Q: What does ML-r²SCAN give for amorphous Ni64Ge36 oxide (remark: a learned potential made the glass)?
A: The static relative permittivity is 10.

Q: What does ML-r²SCAN give for MgSiOx glass (Mg:Si = 74:26) (remark: a learned potential made the glass)?
A: The static relative permittivity is 9.

Task: estimate the ML-r²SCAN result for SiAlZrOx glass (Si:Al:Zr = 77:15:8) (remark: a learned potential made the glass).
Answer: static relative permittivity 4.8

Task: estimate the ML-r²SCAN result for Nb-Hf-O-N glass (cation ratio Nb:Hf = 66:34, N/(N+O) = 0.49) (remark: a learned potential made the glass).
Answer: static relative permittivity 29

Task: estimate the ML-r²SCAN result for Sb–P–Se glass (46 at.% Sb, 20 at.% P and 34 at.% Se) (remark: a learned potential made the glass).
Answer: static relative permittivity 33

Task: estimate the ML-r²SCAN result for ZrLaOx glass (Zr:La = 55:45) (remark: a learned potential made the glass).
Answer: static relative permittivity 25

Q: What does ML-r²SCAN give for As–Te–Se glass (44 at.% As, 36 at.% Te and 20 at.% Se) (remark: a learned potential made the glass)?
A: The static relative permittivity is 19.

Q: What does ML-r²SCAN give for Pb–Ga–Si–Se glass (35 at.% Pb, 19 at.% Ga, 21 at.% Si and 25 at.% Se) (remark: a learned potential made the glass)?
A: The static relative permittivity is 23.